Estimates, from a fitted model

For each compound: ML-estimated highest Γ-point phonon frequency [cm⁻¹]; ML-estimated Young modulus [GPa]; ML-estimated ΔH_f [eV atom⁻¹]
Ca3La2Ni6Mo3O21: 810 160 -2.31
Cs2NaCl3 [Pnma]: 200 22 -2.23
EuGeAs2: 250 67 -0.73
La2ScSbO7: 770 210 -3.29
TlCo3: 230 110 0.20
MgSbO2Br: 670 58 -1.94
Na0.99K0.01MnAs: 260 58 -0.55
Y3NiH11O11: 3600 90 -1.91
CeMnSnH: 770 100 -0.56
As2BaCa2: 210 56 -1.35
CuSe2I: 220 34 -0.19
Zn3MoO6: 850 110 -1.86
Ta2CdTe6: 200 41 -0.39
Pr3AlN0.985O0.0582S0.0018: 380 120 -0.90
AgBiCl6Rb2: 280 23 -1.48
MnPSe1.31S1.69: 570 45 -0.61
CeCo4Sb12: 260 140 -0.29
K2LiOsAuBr10: 320 14 -0.94
KAg3(IrO3)2: 670 77 -0.74
SrTi3Cu3O10: 750 250 -2.48
TiP2H14SeO16: 2900 38 -1.51
Li3VSAg3: 420 63 -0.40
MnSiAg2S4: 520 47 -0.66
MgSn(BiO3)2: 680 140 -1.80
LuI3N2: 950 24 -0.82
K2LiMn(CN)6: 2100 29 -0.21
DyNi0.74Bi1.74Sb0.02: 180 79 -0.62
TlBTe3: 730 25 -0.07
ZrCu2CdS4: 380 60 -0.94
Rb2Ge0.2Ti0.8Cl6: 360 19 -1.99
Sr2S3: 390 62 -1.90
CrSeBr: 290 41 -0.86